Values estimated by a neural network for real and hypothetical materials:

Crystal  Method  Remark  Static dielectric constant
SiO2-ZrO2-B2O3 glass (molar ratio 68.8:23.7:7.5)  ML-r²SCAN  a learned potential made the glass  5.84
ZnO-Ga2O3-ZrO2-GeO2 glass (molar ratio 59.3:16.3:14:10.5)  ML-r²SCAN  a learned potential made the glass  13.4